Values estimated by a neural network (not calculations)

compound & space group & theory & result \\
\hline
rhombohedral Ru$_{3}$RhSb$_{9}$Te$_{3}$ & No. 146 & ML-r²SCAN & effective hole mass 0.45 mₑ \\
rhombohedral SrCaSe$_{2}$ & No. 166 & ML-HSE06 with spin-orbit coupling where it matters, averaged at 300 K & average hole effective mass (HSE06) 0.70 mₑ \\
orthorhombic Sr$_{2}$InAlS$_{5}$ & No. 36 & ML-r2SCAN+rVV10, averaged at 300 K & average hole effective mass 1.89 mₑ \\
Ca2MgS3 & C2/m & ML-r2SCAN+rVV10 & effective hole mass 1.02 mₑ \\
tetragonal NaAgIn$_{2}$Te$_{4}$ & No. 82 & ML-r2SCAN+rVV10 & effective hole mass 0.66 mₑ \\
cubic AgZrF$_{6}$ & No. 225 & ML-r²SCAN & effective hole mass 1.27 mₑ \\
Ba8Bi4OF2 & I4/mmm & ML-r2SCAN+rVV10 & effective hole mass 0.33 mₑ \\
NiGe2O2F9 & P-3m1 & ML-r2SCAN+rVV10 & effective hole mass 10.3 mₑ \\
tetragonal K$_{4}$Cd$_{3}$Cl$_{10}$ & No. 139 & ML-r2SCAN+rVV10 & effective hole mass 1.65 mₑ \\
Sr4Bi2O9 & P-1 & ML-r²SCAN & effective hole mass 8.5 mₑ \\
hexagonal Rb$_{3}$U$_{3}$Ge$_{2}$O$_{13}$ & No. 190 & ML-r2SCAN+U, averaged at 300 K & average hole effective mass 45 mₑ \\
monoclinic CuCoTiS$_{4}$ & No. 3 & ML-r²SCAN & effective hole mass 0.98 mₑ \\